Estimates, from a fitted model

For each compound: ML-estimated band gap [electron-volts]; ML-estimated thermal conductivity [W/(cm K)]; ML-estimated polycrystalline Young's modulus [GPa]
VHO2, 1.52 0.082 178
LiNb0.91Ta0.09O3, 3.86 0.0348 164
SrMgSn2O6, 4.21 0.0390 212
Ca2BeO3, 6.73 0.066 158
RbYbZnS3, 2.59 0.0162 49.7
Cu2SrGeSe3.88S0.12, 1.86 0.0073 58
PdP4, 0.55 0.116 142
LaZnTeO, 2.28 0.0248 74
monoclinic BeS2 [C2/c], 3.11 0.096 126
Na3Lu(PO4)2, 7.08 0.0209 95
CoBiSeI2, 0.83 0.0066 32.1
Ba2Bi7HSe14, 0.60 0.00446 42.7
MnZnF6, 3.44 0.0285 72
Cd0.02Hg0.98S, 1.61 0.0086 36.0
O10Li8Br2Fe, 2.95 0.0197 78
hexagonal Ca0.82Ba0.18O [P63mc], 5.74 0.0423 157
Ca1.9Ba0.1FeClO3, 2.22 0.0446 102
Rb2Ga2SeS3, 3.20 0.0122 33.8
Sr2CaP2, 2.02 0.0245 60
La3TbSe6, 1.39 0.0099 77
KCd2B3O7, 3.44 0.0249 72
KY3O5, 5.46 0.0317 145
Mn0.41Mg0.59SiN2, 3.96 0.106 248
CoTe2O5, 3.40 0.0197 57
K0.2Li0.8InSe2, 2.51 0.0210 36.9
BaMg0.04Ca1.96As2, 1.78 0.0243 58
Cu1.74Ag0.26ZnSnSe4, 1.00 0.0225 64
Rb2NaYI6, 3.70 0.0050 15.9
Fe0.02Zn0.98O, 3.33 0.236 116
In0.58Ag1.42Se2.01, 0.97 0.00446 32.3
Ca2SrF6, 10.97 0.0400 96
monoclinic BaBi2Mn2O11 [Cm], 1.57 0.0170 83